Approximate values from a learned model for known or invented materials (not first-principles results):

Task: estimate the ML-HSE06 result for Er2TiS5 (space group Pbam) (remark: 4f levels left out).
Answer: predicted band-gap energy 0.7 eV

Task: estimate the ML-HSE06 result for ZnRb₂TeS (space group P2₁/m).
Answer: predicted band-gap energy 2.7 eV

Q: What does ML-HSE06 give for SnTl₄Te₄ (space group R3̄)?
A: The predicted band-gap energy is 0.9 eV.

Q: What does ML-evGW0 give for LaAmSeSO (space group P-1)?
A: The predicted band-gap energy is 1.1 eV.

Task: estimate the ML-HSE06 result for Bi₄Fe₂NbTaO₁₅ (space group P1̄).
Answer: predicted band-gap energy 1.1 eV

Task: estimate the ML-HSE06 result for YAuSi (space group P63mc).
Answer: predicted band-gap energy 0.0 eV

Task: estimate the ML-HSE06 result for Y₂NiO₄ (space group P4₁22).
Answer: predicted band-gap energy 4.7 eV

Task: estimate the ML-HSE06 result for C₁₉H₁₆N₂O₄ (space group Amm2).
Answer: predicted band-gap energy 3.2 eV

Task: estimate the ML-GW (G0W0 from r²SCAN) result for BeSnP₂O₈ (space group C2).
Answer: predicted band-gap energy 6.7 eV

Task: estimate the ML-HSE06 result for OsCr₂CsO₆ (space group P6₃/mcm).
Answer: predicted band-gap energy 2.4 eV

Q: What does ML-HSE06 give for Cu₆WCaSr₂ (space group P2₁/c)?
A: The predicted band-gap energy is 0.0 eV.

Q: What does ML-HSE06 give for Sn₁₄Zr₆Y₂O₄₃ (space group P1̄)?
A: The predicted band-gap energy is 4.1 eV.

Task: estimate the ML-HSE06 result for Sr₂GeTe₄ (space group Ama2).
Answer: predicted band-gap energy 1.3 eV

Task: estimate the ML-HSE06 result for LuNaSe₂ (space group R3̄m).
Answer: predicted band-gap energy 2.7 eV

Task: estimate the ML-HSE06 result for PtMnS₄ (space group Imma).
Answer: predicted band-gap energy 1.1 eV

Q: What does ML-HSE06 give for ordered Ba₁.₅Sr₀.₅NF (space group Cm)?
A: The predicted band-gap energy is 2.1 eV.

Task: estimate the ML-HSE06 result for Ca4SnSb2Te7Rh2 (space group R-3m).
Answer: predicted band-gap energy 0.1 eV

Q: What does ML-HSE06 give for BaBMgAsO₆ (space group F4̄3m)?
A: The predicted band-gap energy is 3.8 eV.

Q: What does ML-HSE06 give for ScRu₂ (space group P4₂/mnm)?
A: The predicted band-gap energy is 0.0 eV.

Task: estimate the ML-HSE06 result for SrGaRuO5 (space group C2/c).
Answer: predicted band-gap energy 2.2 eV

Q: What does ML-HSE06 give for TiCdSiO₅ (space group Cc)?
A: The predicted band-gap energy is 4.4 eV.

Task: estimate the ML-HSE06 result for Fe₃TiHf₂O₉ (space group P1̄).
Answer: predicted band-gap energy 2.4 eV

Q: What does ML-HSE06 give for Fe₂FrCl₇ (space group Aea2)?
A: The predicted band-gap energy is 3.4 eV.

Task: estimate the ML-HSE06 result for Y3AlS2 (space group P-3m1).
Answer: predicted band-gap energy 0.0 eV